Output of a DFT surrogate for possibly hypothetical materials.

amorphous Fe68Ni17Hf15 / ML-r²SCAN (remark: a learned potential made the glass) / mass per unit volume: 9.49 g/cm3
crystalline Nb3HfC4 on an a-HfO2 substrate, interfacial oxygen 2 nm⁻² / ML-r²SCAN (remark: a learned potential made the glass; this method failed a lab check) / EWF: 5.03 eV
SrCaPrSbO6 in P-1 / ML-r²SCAN (remark: without LO-TO splitting) / highest phonon wavenumber at q = 0 (without LO–TO splitting): 701 cm⁻¹
CaGeF6 in No. 166, V(F) / ML-r2SCAN with HSE06 band edges (remark: further charges may be stable) / (0/-1) thermodynamic transition level above the valence band edge: 5.79 eV
ordered LiTa0.5Nb0.5O2 in No. 51, H(i) / an ML model of the study of a defect (r2SCAN+rVV10, against HSE06's band edges) (remark: further charges may be stable) / ΔHf of the defect at EF = E_VBM + Eg/2 in its most favorable growth limit: 2.84 eV
Sr8Al12Ga5Pd3Pt2 in No. 38 / ML-r²SCAN / estimated electronic band gap: 0.00 eV
KAu11Ga20 in No. 123 / ML-r2SCAN+rVV10 / estimated electronic band gap: 0.00 eV
Ra6ZrO8 in No. 4 / ML-r²SCAN / average lattice thermal conductivity κL at 300 K without isotope scattering (Boltzmann transport equation, r2SCAN): 0.94 W m-1 K-1
P63/mmc Co(0001) on Pm-3m RbCaF3(110) / ML-r2SCAN+rVV10 with HSE06 band edges (remark: this method failed a lab check) / Schottky barrier height for electrons: 2.82 eV
CuPd(110) on LaAlO3(10−14) (rhombohedral perovskite structure) / ML-r2SCAN+rVV10 (remark: this method failed a lab check) / W_sep: 1.38 J/m^2
MgZnAl4O8 in Pmma, (001) surface / ML-r²SCAN / E_vac − E_VBM: 6.70 eV
LaCoB4 in No. 55, neutral V(B), boron-rich environment / ML-r²SCAN / defect formation energy: 1.79 eV
BaRhRuO6 in No. 149 / ML-HSE06 / high-frequency dielectric constant ε∞: 9.3
La3MoN5 in I4/mcm / ML-r²SCAN / shear modulus G: 65 GPa
Ca3GaAs3(0001) in No. 176 / ML-r²SCAN / E_vac − E_VBM: 4.32 eV
two-layer RbGe2H3O3 / ML-r2SCAN+rVV10 (remark: this method failed a lab check) / work of separation W_sep: 0.256 J/m^2